Ir1 Sc2 Si2 (301) (P4/mbm); ML-r2SCAN; E_vac − EF: 3.91 eV
Mg6Sn5 (C2/c); ML-PBEsol; room-temperature resistivity: 41.6 uOhm cm
Au4 Ca9 Mg2 Mn12 (P6_3/mcm); ML-r2SCAN; plasma frequency: 1.86 eV
O8 Ti1 Zr3 (I-42m), V_Zr center; ML-r²SCAN with HSE06 band edges (remark: further charges may be stable); trap level Et − Ev (0/+): 1.59 eV
Mo2N(100) covered by Pb(111); ML-r²SCAN+rVV10 (remark: this method failed a lab check); interfacial work of separation: 1.75 J/m²
huntite-type thulium aluminium borate, V_O⁰ center, oxygen-rich environment; ML-r²SCAN+rVV10; formation energy: 6.83 eV
B2 C4 Li2 O15 Yb2 (P-1); ML-r2SCAN; low-frequency dielectric constant: 8.2
Cr1 Nb4 W3 (P4/mmm); ML-r2SCAN; plasma frequency: 6.70 eV